Estimates for ideal, clean interfaces

estimated r2SCAN+rVV10 run on MgAg(111) deposited on hexagonal BN(0001) (remark: this method failed a lab check: work of separation) finished: work of separation = 0.39 J/m²
estimated r2SCAN+rVV10 run on Pbam Ti9Se2(100) on I41md NbAs(103) finished: work of separation = 3.84 J/m²
estimated r2SCAN+rVV10 run on InPO4(112) deposited on KCl(100) finished: work of separation = 0.42 J/m²
estimated r2SCAN+rVV10 run on hexagonal CdS(10-10) deposited on ThO2(111) finished: work of separation = 0.93 J/m²